These calculated values have been blurred a little, so none is exact

Formula  System  Theory  Result
4H-SiC  nearest-neighbour configuration of the P-on-C substitution and Cl substituting for C  approximate HSE06  complex binding energy for total charge +3 -1.18 eV
zinc-blende GaSb  complex of Be in place of one Ga atom and interstitial H  approximate HSE06  E_B (neutral) 1.38 eV